These calculated values have been blurred a little, so none is exact

Ge in Fd-3m, Pt migration by the interstitial mechanism, diamond-cubic, charge 0 by approximate HSE => E_mig for 3D diffusion 0.18 eV
anatase TiO2, migration of the Ta_Ti–v_Ti pair, q = -3 by approximate r²SCAN (remark: The r2SCAN search in 96 sites also met a path whose top is at only about 2.3 eV) => E_mig along [1 0 0] 2.72 eV
zinc-blende BAs, Br hopping between interstitial positions, q = -1 by approximate r²SCAN => E_mig for 3D diffusion 0.6 eV
zinc-blende BN, Ru hopping between interstitial positions, q = +2 by approximate HSE => E_mig for 3D diffusion 3.55 eV
monoclinic ZrO2, migration of the Sr_Zr–v_Zr pair, q = -6 by approximate r²SCAN (remark: The guest and the vacancy have formal charges of one sign, so they may repel, and be kept together only by the definition) => E_mig along [0 1 0] 3 eV
rutile SnO2, As hopping between interstitial positions, q = +3 by approximate r²SCAN (remark: r2SCAN's barrier changed by -0.36 eV from the smaller supercell to the larger, so it may not be converged in the cell's size) => E_mig for 3D diffusion 1.72 eV
ordered zinc-blende Si0.5Ge0.5, Mg hopping between interstitial positions, q = +2 by approximate HSE => E_mig for 3D diffusion 0.96 eV
Y3Al5O12 in Ia-3d, Ar migration by the interstitial mechanism, garnet, charge 0 by approximate HSE (remark: In r2SCAN a form with the displaced host atom further from the guest, or the host further rearranged, lies up to 0.5 eV below the lowest compact form) => E_mig for 3D diffusion 0.24 eV
wurtzite BeO, Ga hopping between interstitial positions, q = +1 by approximate HSE => ΔEm for migration in the (0 0 1) plane 1.67 eV
corundum Al2O3, Cu hopping between interstitial positions, q = +1 by approximate r²SCAN => ΔEm for migration in the (0 0 1) plane 1.88 eV
zinc-blende GaAs, C hopping between interstitial positions, q = 0, unpaired electrons: 2 by approximate r²SCAN (remark: The search reached its limit of time before it had tried every likely hop, so a lower path is likelier than usual; If the spin changes on the way, to 0 unpaired electrons, the barrier in r2SCAN could be as low as 0.86 eV; If the spin changes on the way, to 0 unpaired electrons, the barrier in HSE06 could be as low as 0.87 eV) => E_mig for 3D diffusion 1.2 eV
TiN in Fm-3m, As migration by the vacancy mechanism, rock-salt, on N's site, paired with a vacancy of N by approximate r²SCAN => E_mig for 3D diffusion 2.88 eV